Values estimated by a neural network for known or invented materials (not calculations):

Within ML-r2SCAN+rVV10, BaCa2Sb2 in P-3m1 is found to have a hole mass of 1.1 m_0.

Within ML-r2SCAN+rVV10, Cs3AsS4 in I-43m is found to have a hole mass of 3 m_0.

C14H28CdN2O12Se2 in P-1 was studied in ML-r2SCAN+rVV10, where its hole mass equals 10 m_0.

RaCa2Ti2H14 in I4/mmm was studied in ML-DFT-r2SCAN, where its hole mass equals 1.4 m_0.

Within ML-r2SCAN+rVV10, C15Rb14Br2O4 in P-1 is found to have a hole mass of 10 m_0.

Cs2NbI4F2 in I4/mmm was studied in ML-r2SCAN+rVV10, where its hole mass equals 8 m_0.

Within ML-r2SCAN+rVV10, P10H9O3N2I·H2O in P1 is found to have a hole mass of 4 m_0.

Sr3IO7 in Cm was studied in ML-DFT-r2SCAN, where its hole mass equals 9 m_0.

Cu3SiO4 in Cccm was studied in ML-DFT-r2SCAN, where its hole mass equals 4 m_0.

Within ML-r2SCAN+rVV10, Ca3(P2O7)2 in P-1 is found to have a hole mass of 13 m_0.

K4Cd4H3S4Cl in R3m was studied in ML-r2SCAN+rVV10, where its hole mass equals 1.8 m_0.

K3Sr2Be3In3I16 in P2/c was studied in ML-r2SCAN+rVV10, where its hole mass equals 2.7 m_0.

Within ML-r2SCAN+rVV10, K3Tl3CaBr8 in R-3m is found to have a hole mass of 1.7 m_0.

Within ML-r2SCAN+rVV10, PtBrCl3 in Cc is found to have a hole mass of 4 m_0.

Within ML-DFT-r2SCAN, BaV2O6 in C2/c is found to have a hole mass of 5 m_0.

Within ML-r2SCAN+U+rVV10, CsRb2MoBr8 in P2/m is found to have a hole mass of 2.2 m_0.

Within ML-r2SCAN+rVV10, Th4H7N5O in P-1 is found to have a hole mass of 1.7 m_0.

Within ML-r2SCAN+rVV10, O4H2BrIN2 in Pnma is found to have a hole mass of 3 m_0.

Within ML-DFT-r2SCAN, La3Be2Cu3Ag3F22 in P-1 is found to have a hole mass of 25 m_0.

Within ML-DFT-r2SCAN, Y3AsS6 in Pnnm is found to have a hole mass of 1.0 m_0.

Within ML-r2SCAN+rVV10, C12H13AgBrO3 in P-1 is found to have a hole mass of 7 m_0.

Ge11H8Br3HgN3O in C2/m was studied in ML-r2SCAN+rVV10, where its hole mass equals 1.2 m_0.

RbTlI4 in P21/c was studied in ML-r2SCAN+rVV10, where its hole mass equals 1.9 m_0.

Pb2Y5O9I in Pnn2 was studied in ML-DFT-r2SCAN, where its hole mass equals 1.3 m_0.

Within ML-DFT-r2SCAN, ordered Ge0.625Si0.375O2 in Cmmm is found to have a hole mass of 1.4 m_0.

CaGeO4 in P-1 was studied in ML-DFT-r2SCAN, where its hole mass equals 6 m_0.

Na2VCuCl2F5 in Cmce was studied in ML-r2SCAN+rVV10, where its hole mass equals 9 m_0.

Na3Ba3As2Sb in P-62m was studied in ML-r2SCAN+rVV10, where its hole mass equals 0.5 m_0.

Sr2CaBN3 in I-42m was studied in ML-DFT-r2SCAN, where its hole mass equals 1.3 m_0.

Hf7H6N2O8 in C2 was studied in ML-r2SCAN+rVV10, where its hole mass equals 2.5 m_0.

C32H32P2 in Cmce was studied in ML-r2SCAN+rVV10, where its hole mass equals 6 m_0.

FeAu2LaO6 in C2/c was studied in ML-r2SCAN+U, where its hole mass equals 4 m_0.